Estimated by a model fitted to DFT

[ML-estimated HSE06] ferroelectric orthorhombic HfO2, W(Hf)–Be(i) center: binding energy (positive if they attract) (Fermi level at the host's own trapped hole's level) = -0.29 eV
[ML-HSE06] wurtzite GaN (space group P63mc), Li on Ga's site next to Y on Ga's site: binding energy (positive if they attract) (between neutral defects) = 0.35 eV
[surrogate HSE06] 4H-SiC, S(C)–Li(i) center: binding energy (positive if they attract) (S_C(0) + Li_i(+1) → S_C–Li_i(+1)) = 1.13 eV
[ML-estimated HSE06] monoclinic ZrO2, Cl(O)–N(i) center: binding energy (positive if they attract) (Fermi level at mid-gap) = 0.48 eV